{"compound": "melt-quenched amorphous SiBGeAlON (31.1 at.% Si, 1.4 at.% B, 1.4 at.% Ge, 1 at.% Al, 57.9 at.% O and 7.2 at.% N)", "method": "ML-r2SCAN with HSE06's shift", "remark": "a learned potential made the glass; this method failed a lab check", "estimated band gap energy by the Tauc method [eV]": 5.85}
{"compound": "melt-quenched amorphous Se-As-Ge-Te (28 at.% As, 27 at.% Ge and 9 at.% Te, balance Se)", "method": "ML-r2SCAN with HSE06's shift", "remark": "a learned potential made the glass; this method failed a lab check", "estimated band gap energy by the Tauc method [eV]": 1.01}